Estimates from a network trained on simulations

We ran ML-r2SCAN meta-GGA on HfTi on amorphous HfO2 with 7 O/nm² between them (remark: a learned potential made the glass) and found that its unrelaxed work of separation is 3.31 J/m².
When amorphous P34Nb27Al27Mo12 oxide is calculated with ML-r2SCAN+rVV10 (remark: a learned potential made the glass), the density is 3.35 g/cm³.
When Sc3CuO(210) surface [#221] is calculated with ML-r2SCAN+rVV10, the surface energy is 1.83 J/m².
We ran ML-r2SCAN meta-GGA on an Y3Pd electrode on a-ZrO2 (remark: a learned potential made the glass) and found that its unrelaxed work of separation is 4.43 J/m².
When ordered TlIn2.5Ga3.5Ag3Se10(102) surface [#121] (from the bulk band edges) is calculated with ML-HSE06 hybrid DFT, the ionization potential is 5.59 eV.
When AgPt9Rh3Au3 [#44] is calculated with ML-r2SCAN meta-GGA, the energy of formation is 0.01 eV per atom.
When non-crystalline GeAsSe (atomic ratio Ge:As:Se = 18:24:58) is calculated with ML-r2SCAN+rVV10 (remark: a learned potential made the glass), the Young's modulus is 16.1 GPa.
When NaTi3F5 [#63] is calculated with ML-HSE06 hybrid DFT, the predicted band gap is 0.77 eV.
We ran ML-DFT (PBEsol) on the (110) surface of Ta2C [Pbcn] and found that its work function is 3.78 eV.
When LaRhO3 (001) (Pnma) covered by YMg (100) (Pm-3m) is calculated with ML-r2SCAN+rVV10 with HSE06 band edges (remark: this method failed a lab check), the electron barrier is 0.81 eV.
We ran ML-r2SCAN+rVV10 on Co2Cu5Ni3As4Pd10 [#166] and found that its shear modulus is 51 GPa.
We ran ML-r2SCAN meta-GGA on BiGaO2Se [#99] (remark: without LO-TO splitting) and found that its top optical phonon is 526 cm⁻¹.
We ran ML-r2SCAN meta-GGA on Pd5In2Bi(100) surface [#139] and found that its surface energy is 0.95 J/m².
We ran ML-r2SCAN meta-GGA on Ca2Ga2Br(11-23) surface [#194] and found that its work function is 3.17 eV.
We ran ML-r2SCAN+rVV10 with HSE06 band edges on the TlBiS2 (0001) (R-3m)/MgTe2O5 (010) (Pbcn) heterojunction and found that its valence offset (film less substrate) is 2.09 eV.
We ran ML-r2SCAN meta-GGA on Li2MgHfS4 [#119] and found that its hole mass is 0.85 m_e.